Neither calculated nor measured, every value below is a machine-learned model's estimate of what the named method would find. Some random noise has been added.

For the interface between NiAl (110) and Ni2B (112) containing a sheet density of 3.5e14 N atoms per cm² (remark: not checked against measurements), the relaxed work of separation (cost per unit area of detaching the film, with the impurity on the more favourable face) at the ML-predicted r²SCAN level of theory is 2.2 J/m2.
With ML-predicted HSE, the cumulative binding energy for a single Al3V defect in Si-I (remark: all defects neutral) is 3.52 eV.
ML-predicted HSE | a nitrogen interstitial paired with scandium replacing germanium in zinc-blende Si<sub>0.5</sub>Ge<sub>0.5</sub> (compositionally ordered alloy) | binding energy E<sub>b</sub> for neutral pair from neutral constituents (positive = bound) | 2.3 eV
[ML-predicted HSE] The stepwise interstitial binding energy for a vacancy whose nearest neighbours include four Sn in diamond-cubic germanium (Fd-3m) after capturing the Ru_i defect (remark: all defects neutral) is about 2.0 eV.
